Calculated results with some random noise added

{"formula": "m-ZrO2", "case": "nearest-neighbor pair of a hydrogen atom at an interstitial site and a vacant oxygen site", "xc": "approximate HSE06", "remark": "the atom fills the vacancy", "E(+1/0) − E_VBM [eV]": 4.54}
{"formula": "bulk hexagonal BN", "case": "B_N substitution next to Be in place of one B atom", "xc": "approximate HSE06", "E(0/-1) − E_VBM [eV]": 3.09}
{"formula": "wurtzite AlN", "sg": "P63mc", "case": "Ca_Al substitutional defect and the Mg_Al substitutional defect side by side", "xc": "approximate HSE06", "ε(-1/-2) − E_V [eV]": 2.23}
{"formula": "4H-SiC", "sg": "P63mc", "case": "single C vacancy directly beside a single O atom replacing C", "xc": "approximate HSE06", "(+2/+1) level measured from the valence band maximum [eV]": 0.76}
{"formula": "Si-I", "case": "arsenic at a silicon site paired with selenium replacing a silicon atom", "xc": "approximate HSE06", "remark": "at or just beyond a band edge in HSE06", "+2/+1 level relative to the VBM [eV]": -0.42}
{"formula": "beta-Si3N4", "case": "single H interstitial and the Mg-on-Si substitution side by side", "xc": "approximate HSE06", "0/-1 level relative to the VBM [eV]": 1.05}
{"formula": "alpha-quartz SiO2", "sg": "P3221", "case": "complex of substitutional Ga on the Si sublattice and a Ga_Si substitution", "xc": "approximate HSE06", "transition level above valence band (-1/-2) [eV]": 3.18}
{"formula": "A-La2O3", "case": "Ge-on-La substitution directly beside an extra O atom between lattice sites", "xc": "approximate HSE06", "thermodynamic +2/+1 level above the valence band [eV]": 0.79}
{"formula": "rock-salt MgO", "case": "Ga_Mg-Ti_Mg complex", "xc": "approximate HSE06", "transition level above valence band (+3/+2) [eV]": 2.24}
{"formula": "monoclinic HfO2", "sg": "P21/c", "case": "V_O defect directly beside the Mg-on-Hf substitution", "xc": "approximate HSE06", "remark": "the host may rearrange around Mg_Hf–v_O(+2)", "thermodynamic charge transition level (+2/0) from the valence band [eV]": 1.18}
{"formula": "zinc-blende GaSb", "sg": "F-43m", "case": "Be in place of one Ga atom next to Ga replacing a Sb atom", "xc": "approximate HSE06", "ε(-1/-3) referenced to the valence band edge [eV]": 0.4}
{"formula": "zinc-blende ZnS", "sg": "F-43m", "case": "Al at a Zn site paired with a H interstitial", "xc": "approximate HSE06", "thermodynamic +2/0 level above the valence band [eV]": 1}
{"formula": "wurtzite GaN", "sg": "P63mc", "case": "Cd on Ga's site next to Mn on Ga's site", "xc": "approximate HSE06", "ε(0/-1) − E_V [eV]": 1.78}
{"formula": "alpha-Al2O3", "sg": "R-3c", "case": "N_O substitution beside a Hf_Al substitution", "xc": "approximate HSE06", "transition level above valence band (+2/+1) [eV]": 0.88}
{"formula": "β-Ga2O3", "case": "Be on Ga's site next to Si on Ga's site", "xc": "approximate HSE06", "thermodynamic charge transition level (+1/0) from the valence band [eV]": 1.12}
{"formula": "zinc-blende GaAs", "case": "complex of carbon at an arsenic site and a vacancy on the arsenic site", "xc": "approximate HSE06", "transition level for +2/0 relative to the VBM [eV]": 0.74}